Machine-learning estimates, not calculations

Task: estimate the ML-predicted r2SCAN+rVV10 result for a Tb(0001)/Ti2InN(10-10) junction.
Answer: work of separation 2.6 J/m²

Task: estimate the ML-predicted r2SCAN+rVV10 result for a LaMg2(110)/Ta2Se3(10-1) junction.
Answer: work of separation 1.5 J/m²

Q: What does ML-predicted r2SCAN+rVV10 give for a Sm(0001)/hexagonal MoTe2(0001) junction (remark: this method failed a lab check: work of separation)?
A: The work of separation is 1.7 J/m².

Q: What does ML-predicted r2SCAN+rVV10 give for a SiC2N4(100)/PrOI(001) junction?
A: The work of separation is 0.3 J/m².